# Output of a DFT surrogate for possibly hypothetical materials

Calculations on Sc2Sb on N-terminated diamond(111) with ML-r2SCAN with HSE06 band edges (remark: this method failed a lab check) yield an n-type SBH of 1.26 eV. With ML-r2SCAN with HSE06 band edges, we obtain for a ScNi/H-terminated diamond(001) Schottky junction (remark: this method failed a lab check) an n-type SBH of 3.95 eV. Calculations on a Pt$_{2}$Sn$_{3}$/InP(110) Schottky junction with ML-r2SCAN with HSE06 band edges (remark: this method failed a lab check) yield an n-type SBH of 0.43 eV. Calculations on a Hf$_{5}$Ga$_{3}$/AlN(0001) Schottky junction with ML-r2SCAN with HSE06 band edges (remark: this method failed a lab check) yield an n-type SBH of 2.21 eV. With ML-r2SCAN with HSE06 band edges, we obtain for a ReO$_{3}$/InGaP$_{2}$(001) Schottky junction (remark: this method failed a lab check) an n-type SBH of 1.01 eV. With ML-r2SCAN with HSE06 band edges, we obtain for a Hf$_{2}$Si/GaAs(001) Schottky junction (remark: this method failed a lab check) an n-type SBH of 0.54 eV. With ML-r2SCAN with HSE06 band edges, we obtain for Pd2B on GaN(000-1) (remark: this method failed a lab check) an n-type SBH of 0.80 eV. With ML-r2SCAN with HSE06 band edges, we obtain for a VP/Si(111) Schottky junction, with segregated Ir (remark: this method failed a lab check) an n-type SBH of 0.61 eV. With ML-r2SCAN with HSE06 band edges, we obtain for a LaZn$_{4}$/CdS(000-1) Schottky junction (remark: this method failed a lab check) an n-type SBH of 0.07 eV. With ML-r2SCAN with HSE06 band edges, we obtain for an InP$_{3}$/AlN(000-1) Schottky junction (remark: this method failed a lab check) an n-type SBH of 2.09 eV. With ML-r2SCAN with HSE06 band edges, we obtain for a MgAu/GaP(001) Schottky junction (remark: this method failed a lab check) an n-type SBH of 1.21 eV. With ML-r2SCAN with HSE06 band edges, we obtain for a CaAl$_{2}$/AlSb(001) Schottky junction (remark: this method failed a lab check) an n-type SBH of 0.65 eV. With ML-r2SCAN with HSE06 band edges, we obtain for a ScCu$_{2}$Ga/Si(111) Schottky junction, with segregated La (remark: this method failed a lab check) an n-type SBH of 0.24 eV. With ML-r2SCAN with HSE06 band edges, we obtain for PtGe on H-terminated diamond(111) (remark: this method failed a lab check) an n-type SBH of 4.81 eV. With ML-r2SCAN with HSE06 band edges, we obtain for ScIn3 on Si(111), with segregated O (remark: this method failed a lab check) an n-type SBH of 0.28 eV. Calculations on Yb3Si5 on GaN(10-10) with ML-r2SCAN with HSE06 band edges (remark: this method failed a lab check) yield an n-type SBH of 0.84 eV.